According to an ML model of the study of adsorption in HSE06+D4 (starting from r2SCAN's structures), the (111) FeLi₇ surface (Fm3̄m) has an energy change on nitrogen adsorption using the HSE06 hybrid functional with Grimme's D4 dispersion of -1.5 eV.
According to ML-r2SCAN+rVV10 with HSE06 band edges, hexagonal NbN(101̄0) on ZnCr₂O₄(110) (remark: this method failed a lab check) has an Ec − EF at the interface of 2.2 eV.
According to ML-DFT (r2SCAN), Ca3AgAu6Ge4 (Imm2) has a plasma frequency of 3.6 eV.
At the ML-HSE06 with spin–orbit coupling level, the Cd₀.₇₅Zn₀.₂₅S–In₀.₆₂₅Al₀.₁₂₅Ga₀.₂₅As₀.₃₇₅P₀.₆₂₅ heterointerface on Zn₀.₂₅Cd₀.₇₅S(001) (remark: this method failed a lab check) shows a CBO (In₀.₆₂₅Al₀.₁₂₅Ga₀.₂₅As₀.₃₇₅P₀.₆₂₅ relative to Zn₀.₂₅Cd₀.₇₅S) of 0.3 eV.
At the ML-r2SCAN+rVV10 with HSE06 band edges level, a Rh(110) contact to BiOCl monolayer (remark: this method failed a lab check) shows an Ec − EF at the interface of -0.2 eV.
According to ML-r2SCAN+rVV10, Ba₂SrCaF₈ (I4/mmm) has a formation energy per atom of -3.9 eV per atom.
According to ML-PBE0, Li₂La₂Y₄Zr₃Ag₄S₁₅ (P2₁3) has a high-frequency dielectric constant of 7.4.
According to ML-DFT (r2SCAN), Ta₂GaFeIr₂Zn₂ (P4̄m2) has a shear modulus μ of 55 GPa.
At the ML-DFT (r2SCAN) level, a neutral Cu vacancy in Ti2CuIn (I4/mmm) (Cu-rich) shows a ΔEf of 1.2 eV.
According to ML-HSE06 with spin–orbit coupling, the Cd₀.₆₂₅Zn₀.₃₇₅Se–InP heterointerface on Ge(110) (remark: this method failed a lab check) has a CBO (InP relative to Zn₀.₃₇₅Cd₀.₆₂₅Se) of 0.2 eV.
At the ML-DFT (r2SCAN) level, Y₆MnB₂O₂ (C2/m) shows an estimated bandgap energy of 0.0 eV.
At the ML-DFT (PBEsol) level, Fe₃Co₃Cu₃Ni₃Ge₇ (R3m) shows a resistivity ρ at 300 K of 44 uOhm cm.
At the ML-r2SCAN+rVV10 with HSE06 band edges level, a zinc-on-selenium antisite defect (Zn(Se)) in CaZnSe₂ (Pna2₁) (at the allowed chemical potentials that minimize its formation energy) (remark: further charges may be stable) shows a formation energy ΔEf with the Fermi level at the center of the bandgap of 2.5 eV.
At the ML-r2SCAN+rVV10 with HSE06 band edges level, a SrF₂(111)/In₄Te₃(010) stack shows a VBO (SrF₂ relative to In₄Te₃) of -5.5 eV.
According to ML-r2SCAN+rVV10 with HSE06 band edges, an AuIn₂(111) contact to SnSe monolayer (remark: this method failed a lab check) has an Ec − EF at the interface of 0.7 eV.
According to ML-r2SCAN+rVV10 with HSE06 band edges, Fd-3m ZnAl2O4(100) on P42/mmc PtS(100) has a VBO (ZnAl₂O₄ relative to PtS) of -2.9 eV.
At the ML-DFT (r2SCAN) level, Ba₈ZnIn₂Ga₂Co (P4mm) shows an estimated bandgap energy of 0.0 eV.
At the ML-r2SCAN+rVV10 level, the PtSe₂(0001)/ErSb(100) interface (remark: this method failed a lab check) shows an ideal work of separation of 0.6 J m⁻².
According to ML-DFT (r2SCAN), Mg₂Cu(AsO₄)₂ (C2/m) has a shear modulus μ of 46 GPa.
According to ML-r2SCANh, CaCN₂ (I4/mcm) has a static relative permittivity of 11.
At the ML-DFT (r2SCAN) level, Y₂S₃ (Pnma) (remark: without LO-TO splitting) shows a highest-frequency Γ mode without LO–TO splitting of 348 1/cm.
At the ML-HSE06 with spin-orbit coupling where it matters, over all directions level, Ca₂₄Mg₇HgO₃₂ (Fmmm) (carriers: both) shows an electron band mass of 0.6 m0.
According to ML-r2SCAN+rVV10 with HSE06 band edges, a cadmium-on-tellurium antisite defect (Cd(Te)) in CdBeTe₂ (Pmn2₁) (remark: further charges may be stable) has a (+/0) thermodynamic transition level above the valence band edge of 0.8 eV.
At the ML-HSE06 with spin–orbit coupling level, the In₀.₈₁₂₅Ga₀.₁₈₇₅As₀.₆₈₇₅P₀.₃₁₂₅–Cd₀.₆₈₇₅Zn₀.₃₁₂₅Se heterointerface on InP(110) (remark: this method failed a lab check) shows a VBO (In₀.₈₁₂₅Ga₀.₁₈₇₅As₀.₆₈₇₅P₀.₃₁₂₅ relative to Zn₀.₃₁₂₅Cd₀.₆₈₇₅Se) of 0.7 eV.
According to ML-DFT (r2SCAN), CuInGaO₄ (P2₁/m) (temperature: 300) has an isotope-pure κph at T = 300 K, averaged over directions (BTE, r2SCAN) of 10 W/(m·K).
At the ML-DFT (r2SCAN) level, CoRu₇ (P6̄m2) shows an average linear thermal expansion coefficient at 300 K of 7 ppm/°C.
According to ML-r2SCAN+rVV10, TiN(001) on BaF2(110) (fluorite structure) (remark: this method failed a lab check) has an ideal work of separation of 0.6 J m⁻².
According to ML-DFT (r2SCAN), a neutral Mn vacancy in Mn4CoPb2 (I4/mcm) (Mn-rich) has a ΔEf of 0.6 eV.
At the ML-DFT (LDA) level, the (110) Hf₈Pd₉Sn₇ surface (F4̄3m) shows a surface energy σ of 1.9 J m⁻².
At the ML-DFT (r2SCAN) level, Ca₂YBiO₆ (C2/m) (remark: without LO-TO splitting) shows a highest-frequency Γ mode without LO–TO splitting of 663 1/cm.
At the ML-DFT (r2SCAN) level, Li₄PtGeO₆ (C2) (at a temperature of 300 K) shows an isotope-pure lattice thermal conductivity (LTC) of 5 W/(m·K).
At the ML-hybrid DFT (HSE06) level, the (110) ordered Cd₀.₈Mg₀.₂Se surface (I4̄) (from the bulk band edges) shows a valence band maximum below the vacuum level of 6.4 eV.